Approximate values: calculated results with some random noise added.

System: a magnesium–carbon defect pair (Mg(Hf)–C(O)) in monoclinic HfO2; functional: approximate r2SCAN; (2−/4−) thermodynamic transition level above the valence band edge: 3.23 eV.
For reference, the approximate r2SCAN diffusional activation energy for migration of the Au(Co)–v(Co) pair in hcp Co is about 2.1 eV.
With approximate r2SCAN, the (0/−) thermodynamic transition level above the valence band edge for P on Ge's site next to a vacancy of Si in zinc-blende SiGe (F-43m, an ordered alloy) is about 0.78 eV.
Approximate r²SCAN+rVV10 | Pnnm InS(010) on R-3m SrZrN2(10-14) | ideal work of separation (W_sep) | 0.57 J/m²
Applied to the Cl interstitial at the interface between Si0.5Ge0.5 and the Si(001) substrate (1.69×10¹⁴ per cm²) (remark: the alloy is an ordered stand-in), approximate r2SCAN gives the interfacial segregation energy relative to bulk Si0.5Ge0.5 as 0.0 eV.
[approximate HSE06] The segregation energy relative to bulk germanium for substitutional N on the Ge site at the GaAs/Ge(110) interface (1.46×10¹⁴ per cm²) is -0.34 eV.
In the approximate HSE06 (VASP, unrelaxed) description of Se for Si in plane 5 (site 4, with 4 Si as neighbours) at a contact of amorphous Ti0.50(Si,Ge)0.50 on Si0.5Ge0.5, wide sample 5, the change in electron Schottky barrier height is -0.80 eV.
The approximate r2SCAN data give the association energy (Al(Zn)⁺ + v(Se)²⁺ → (Al(Zn)–v(Se))³⁺, energy cost of separating the pair) for a vacancy–aluminum defect pair (v(Se)–Al(Zn)) in sphalerite ZnSe as about -1.32 eV.
Approximate HSE06 (0/2−) thermodynamic transition level above the valence band edge for a lithium–beryllium defect pair (Li(Ga)–Be(Ga)) in hexagonal GaN (remark: the host may rearrange around Be_Ga–Li_Ga(0)): 1.01 eV.
The approximate HSE06 value of the metastable (+/0) thermodynamic transition level below the conduction band edge for a vacancy–hafnium defect pair (v(La)–Hf(Al)) in rhombohedral AlLaO3 (remark: the host may rearrange around Hf_Al–v_La(0)) is 5.41 eV.
The approximate HSE06 result for the association energy (neutral defects, energy cost of separating the pair) of a vacancy–tantalum defect pair (v(S)–Ta(W)) in tungstenite (WS2) (P63/mmc, hexagonal) is 0.84 eV.
Applied to Ir3Ta on amorphous SiO2 (remark: a learned potential made the glass), approximate r2SCAN gives the work of separation with slabs frozen at the interface geometry as about 1.12 J/m².
Checked the approximate r2SCAN interfacial segregation energy relative to bulk InP for Sc substituting for Al or In at the In0.5Al0.5As/InP(001) interface (1.43×10¹⁴ per cm²) and got 0.0 eV.
The table lists the approximate HSE06 + spin-orbit coupling ΔEc (Al0.5Ga0.5As0.75P0.25 relative to AlAs0.25P0.75) for an AlAs1−xPx (x = 0.75)/Al0.5Ga0.5As0.75P0.25 heterostructure, coherently strained to (110)-oriented GaAs as about 0.40 eV.
Going by approximate r²SCAN+rVV10 with HSE06 band edges, the ΔEc (BiClTe relative to WSeTe) for 1L-BiClTe/1L-WSeTe should be about -1.17 eV.
Method: approximate HSE06; property: association energy (neutral defects, energy cost of separating the pair); structure: a nitrogen–germanium defect pair (N(O)–Ge(In)) in bixbyite In2O3; value: 1.48 eV.
